Im-3m W(111) on P6/mmm ScB2(11-20) | ML-r2SCAN+rVV10 (remark: this method failed a lab check) | work of separation per unit area: 4.93 J/m²
Tm₂O₂S(0001) (P-3m1) deposited on RuGe(110) (P2₁3) | ML-r2SCAN+rVV10 (remark: this method failed a lab check) | work of separation per unit area: 1.09 J/m²
PbTi₃O₇(001) (P2₁/m) deposited on Ba₄As₂O(001) (I4/mmm) | ML-r2SCAN+rVV10 (remark: this method failed a lab check) | work of separation per unit area: 1.25 J/m²
PdS₂(001) (Pbca) deposited on BiFeO₃(11-20) (R3c) | ML-r2SCAN+rVV10 (remark: this method failed a lab check) | work of separation per unit area: 0.47 J/m²
GeTe(11-20) (R3m) deposited on LiF(100) (Fm-3m), fit 2 | ML-r2SCAN+rVV10 (remark: this method failed a lab check) | work of separation per unit area: 0.22 J/m²
Cmc21 Si2N2O(010) on Fm-3m PbS(110) | ML-r2SCAN+rVV10 (remark: this method failed a lab check) | work of separation per unit area: 1.23 J/m²
MoSe₂(0001) (P6₃/mmc) deposited on InF₃(0001) (R-3c) | ML-r2SCAN+rVV10 (remark: this method failed a lab check) | work of separation per unit area: 0.24 J/m²
Sc₂O₃(100) (Ia-3) deposited on CaTiO₃(001) (Pnma) | ML-r2SCAN+rVV10 (remark: this method failed a lab check) | work of separation per unit area: 1.63 J/m²
Dy(10-11) (P6₃/mmc) deposited on CdSe(10-10) (P6₃mc) | ML-r2SCAN+rVV10 (remark: this method failed a lab check) | work of separation per unit area: 2.04 J/m²
TaB(010) (Cmcm) deposited on Cu(100) (Fm-3m), fit 4 | ML-r2SCAN+rVV10 (remark: this method failed a lab check) | work of separation per unit area: 4.30 J/m²
TiC(100) (Fm-3m) deposited on SnO₂(110) (P4₂/mnm) | ML-r2SCAN+rVV10 (remark: this method failed a lab check) | work of separation per unit area: 1.23 J/m²
LiPb(10-11) (R-3m) deposited on Pr₂O₂Te(102) (I4/mmm) | ML-r2SCAN+rVV10 (remark: this method failed a lab check) | work of separation per unit area: 0.90 J/m²